ML estimates for known or invented materials (not first-principles results):

When MgAg$_2$Si (magnesium silver silicide) (Fm$\bar{3}$m) is calculated with ML-r2SCAN, the ω$_p$ is 6.1 eV. We ran ML-r2SCAN on amorphous Si34Ga30W26In10 oxide (remark: a learned potential made the glass) and found that its zero-frequency dielectric constant is 7.2. When amorphous Si71Tb29 oxynitride with 22% N is calculated with an ML model of a learned potential, the density (d) is 3.8 g/cm^3. We ran ML-HSE06 + spin-orbit coupling on MgS/GaAs0.5625P0.4375 on GaAs(001) (remark: this method failed a lab check) and found that its valence band offset of the first layer with respect to the second layer is -2.3 eV. We ran ML-r2SCAN+rVV10 on amorphous Al13Se67S20 (remark: a learned potential made the glass) and found that its Young's modulus of elasticity is 14 GPa. When Ti$_4$TaO$_6$ (titanium tantalum oxide) (Amm2) is calculated with ML-r2SCAN, the ΔH$_f$ is -2.8 eV/atom. We ran ML-r2SCAN on ZrZn2 on Si(111) and found that its γ$_{int}$ is 0.3 J m-2. We ran ML-r2SCAN+D4 on Sc$_3$P$_2$S (Cm) and found that its predicted band gap is 0.0 eV. We ran ML-r2SCAN on Ca$_{12}$RhV$_7$O$_{32}$ (calcium rhodium vanadium oxide) (P1) and found that its ΔH$_f$ is -2.9 eV/atom. We ran ML-r2SCAN+rVV10 with HSE06 band edges on P2/c ZnWO4(010) on P-6m2 GaSe(0001) and found that its valence band offset of the film with respect to the substrate is -2.5 eV. We ran ML-HSE06 on Mn$_\text{Sc}$ in YScO$_2$Se (P2$_1$/m) (remark: further charges may be stable) and found that its E(0/−) - E$_{VBM}$ is 0.9 eV. We ran ML-r2SCAN on Al$_2$TaO$_5$ (aluminum tantalum oxide) (Pnnm) (remark: without LO-TO splitting) and found that its maximum zone-center phonon frequency (no LO-TO splitting) is 910 cm^-1. We ran ML-r2SCAN on the dilute limit of In doping in tin (P6$_3$/mmc) and found that its impurity solution energy relative to its pure element is 0.3 eV. When Sc(0001)/PtSe$_2$ monolayer is calculated with ML-r2SCAN+rVV10, the unrelaxed work of separation W$_{sep}$ is 3.8 J m-2. We ran ML-r2SCAN+rVV10 with HSE06 band edges on a cubic YH$_2$(111)/orthorhombic PtGeSe(010) stack (remark: this method failed a lab check) and found that its n-type Schottky barrier height is 0.2 eV. When CuTeFe4O8 (C2/m) is calculated with ML-HSE06, the high-frequency dielectric constant is 5.2.